These calculated values have been blurred a little, so none is exact.

For the binding energy (positive if bound) for neutral pair from neutral constituents of a Ca-on-Hf substitution next to a F-on-O substitution in monoclinic hafnium oxide (remark: the host may rearrange around Ca_Hf(0)), approximate hybrid DFT (HSE06) yields 5.03 eV.
The predicted binding energy (positive if bound) for neutral pair from neutral constituents for a C-on-As substitution next to H at an interstitial site in AlAs (aluminum arsenide), using approximate hybrid DFT (HSE06), is about 2.44 eV.
In approximate hybrid DFT (HSE06), the binding energy (positive if bound) for neutral pair from neutral constituents associated with Ge on Al's site next to O on N's site in wurtzite AlN (P63mc) is about 3.24 eV.
The binding energy (positive if bound) for neutral pair from neutral constituents that approximate hybrid DFT (HSE06) assigns to a Si-on-Hf substitution next to a Zr vacancy in HfZrO₄ (HZO) (No. 7, ordered alloy structure) (remark: Si_Hf–v_Zr(0) can rearrange into a lower defect; the host may rearrange around Si_Hf–v_Zr(0); Si_Hf–v_Zr can rearrange into a lower defect; v_Zr(0) can rearrange into a lower defect; the host may rearrange around v_Zr(0); v_Zr can rearrange into a lower defect) is about 0.29 eV.
The binding energy (positive if bound) for neutral pair from neutral constituents for a C-on-S substitution next to H at an interstitial site in 2H-molybdenum disulfide (No. 194), according to approximate hybrid DFT (HSE06), is 2.77 eV.
For a system consisting of F on O's site next to a vacancy of O in rhombohedral LaAlO3 (R-3c), the approximate hybrid DFT (HSE06) binding energy (positive if bound) for neutral pair from neutral constituents is -0.08 eV.
Going by approximate hybrid DFT (HSE06), the binding energy (positive if bound) for neutral pair from neutral constituents for a N-on-O substitution next to a P-on-Si substitution in quartz (silica) (No. 154) should be 4.60 eV.
Note on As on N's site next to B on Ga's site in wurtzite GaN (P63mc): binding energy (positive if bound) for neutral pair from neutral constituents with approximate hybrid DFT (HSE06) is about 0.4 eV.
The approximate hybrid DFT (HSE06) data give the binding energy (positive if bound) for neutral pair from neutral constituents for Ga on Ge's site next to interstitial F in diamond-cubic Ge (Fd-3m) as about 1.3 eV.
Estimated binding energy (positive if bound) for neutral pair from neutral constituents for Cl on Te's site next to P on Te's site in zinc-blende CdTe (F-43m) (approximate hybrid DFT (HSE06)): about 1.0 eV.
Approximate hybrid DFT (HSE06) predicts the binding energy (positive if bound) for neutral pair from neutral constituents for a Li-on-Ga substitution next to a Mg-on-Ga substitution in GaN (gallium nitride) (remark: the host may rearrange around Li_Ga–Mg_Ga(0)) to be about 1.21 eV.
Going by approximate hybrid DFT (HSE06), the binding energy (positive if bound) for neutral pair from neutral constituents for C on Si's site next to O on N's site in β-Si3N4 (P63/m) (remark: the host may rearrange around O_N(0)) should be 2.68 eV.
Our approximate hybrid DFT (HSE06) estimate of the binding energy (positive if bound) for neutral pair from neutral constituents for C on O's site next to Zr on Hf's site in HfO2 (Pca21) is -0.33 eV.
Evaluating the binding energy (positive if bound) for neutral pair from neutral constituents for an In-on-Ga substitution next to F at an interstitial site in GaN (gallium nitride) (remark: In_Ga–F_i can rearrange into a lower defect; F_i can rearrange into a lower defect) with approximate hybrid DFT (HSE06) gives 0.44 eV.
